These calculated values have been blurred a little, so none is exact.

Note that the approximate HSE06 binding energy (positive if they attract) (Fermi level at mid-gap) for Hf on Si's site next to Mg on Si's site in beta-Si3N4 (P63/m) is -0.07 eV.
In this work, the unrelaxed work of separation for ReZr on amorphous SiO2 (remark: a learned potential made the glass) at the approximate r²SCAN level is about 2.5 J/m².
For a system consisting of boron incorporated on the silicon site surrounded by 1 Ti, 1 Ge and 3 Si (plane 1, site 1) in sample 1 of Si0.5Ge0.5 contacted with amorphous Ti0.50(Si,Ge)0.50, the approximate r²SCAN (VASP, relaxed, k points: 4) segregation energy from the bulk is about -0.55 eV.
[approximate r²SCAN] The partition energy (inside In0.5Ga0.5P less inside GaAs) for Sn in place of Ga or In at the interface of In0.5Ga0.5P on GaAs(001) (1.56×10¹⁴ per cm²) is about 0.11 eV.
In this work, the migration barrier (within the (0 0 1) plane) for B migration by the vacancy mechanism in La2O3 (P-3m1, hexagonal, on La's site, paired with a vacancy of La, charge -3) at the approximate r²SCAN level is about 1.48 eV.
The value we adopt for the approximate r²SCAN migration barrier (in all three dimensions) of Fe migration by the interstitial mechanism in InP (F-43m, zinc-blende, charge +2, unpaired electrons: 4) is about 0.8 eV.
[approximate HSE06+SOC] The segregation energy from the bulk for S_Si in the film at the a-Ti0.50Si0.50/Si interface (wide sample 2, site 1, coordination: 2 Ti, 4 Si) is about -2.25 eV.
Modelling a complex of the F interstitial and N at a substitutional site in Ge-I with approximate HSE06, one finds that the binding energy (positive if they attract) (Fermi level at mid-gap) is about 1.3 eV.
For a vacancy of Y next to interstitial H in cubic Y2O3 (Ia-3) (remark: the host may rearrange around v_Y–H_i(+2); the host may rearrange around v_Y(+1)), the binding energy (positive if they attract) (v_Y(+1) + H_i(+1) → v_Y–H_i(+2)) expected from approximate PBE0 is about 0.8 eV.
For a complex of the H interstitial and a vacant Cd site in cubic CdTe, the approximate HSE06 metastable transition level below conduction band (0/-1) is about 1.45 eV.
Note on a complex of O-site F and Sc-site Al in cubic Sc2O3 (Ia-3): transition level above valence band (0/-1) with approximate HSE06 is about 5.69 eV.
